However they are worded, all statements below give machine-learned estimates of the named method's results, not calculations or measurements. Some random noise has been added.

For the Ce(111)/MoB(110) (α-MoB structure) boundary decorated with 1.25 ML of H (remark: not checked against measurements), ML-r2SCAN gives the relaxed work of separation as about 2.4 J/m2.
For a single As atom replacing Si with one O atom in place of a host C atom as its nearest neighbour in 4H-SiC, we find the ML-HSE06 neutral-pair binding energy (positive when the pair is more stable than its separate neutral parts) to be about 1.6 eV.
The value we adopt for the ML-r2SCAN interface segregation energy (referenced to the dopant inside the semiconductor, negative if the best interface site attracts it) of the La (fcc)/Ge(110) interface with substitutional Te (remark: an idealized interface) is about -2.91 eV.
Density functional theory with ML-HSE06 puts the pairwise binding energy for Li occupying one Ga site with an extra Ag atom between lattice sites as its nearest neighbour in Ga2O3 (C2/m) (remark: all defects neutral) at 4.62 eV.
We report the ML-r2SCAN impurity-modified work of separation for the Rh(111)/rock salt-type KBr(001) stack with 4.1e14 atoms/cm² of O between the layers (remark: not checked against measurements) as about 0.2 J/m².
